Machine-learning estimates (not simulated directly)

Compound & Symmetry & System & Functional & Result \\
\hline
Al1 As1 Ir1 Sb3 & Imm2 & calculated at 300 K & ML-r2SCAN & κL (isotopically pure) 15.0 W/(m K) \\
YSc4N5 & P63/mmc & at 300 K & ML-r2SCAN & κL (isotopically pure) 16.5 W/(m K) \\
Be1 S1 Se4 Zn4 & R3m & temperature: 300 & ML-r2SCAN & Tr(κL)/3 of the isotopically pure material at 300 K (BTE, r2SCAN functional) 16.7 W/(m K) \\
Ga2 O15 Sn2 Te4 & C2/m & calculated at 300 K & ML-r2SCAN+rVV10 & κL (isotopically pure) 3.9 W/(m K) \\
SbScSe3 & R3m & temperature: 300 & ML-r2SCAN+rVV10 & Tr(κL)/3 of the isotopically pure material at 300 K (BTE, r2SCAN functional) 2.91 W/(m K) \\
Cd1 Cs1 Nd1 Se3 & Cmcm & - & ML-r2SCAN & Tr(κL)/3 of the isotopically pure material at 300 K (BTE, r2SCAN functional) 1.00 W/(m K) \\
F1 O4 Y3 & Amm2 & calculated at 300 K & ML-r2SCAN & κL (isotopically pure) 5.7 W/(m K) \\
K2NiAs2 & C2/m & at 300 K & ML-r2SCAN+rVV10 & κL (isotopically pure) 1.39 W/(m K) \\